Surrogate-model predictions

film of Mo (110) on VB (111); surrogate r2SCAN+rVV10 (remark: this method has passed no lab check, and failed one on pairs that react); separation work: 5.2 J/m²
tetragonal Mo2N (101) on top of trigonal Co2AlSi2 (0001); surrogate r2SCAN+rVV10; ideal work of separation (W_sep): 4.26 J/m²
P63/mmc Dy(0001) on P63/mmc Ti3SiC2(10-12); surrogate r2SCAN+rVV10; ideal work of separation (W_sep): 3.12 J/m²
orthorhombic InS (010) on top of monoclinic Bi2In4S9 (001); surrogate r2SCAN+rVV10; ideal work of separation (W_sep): 0.77 J/m²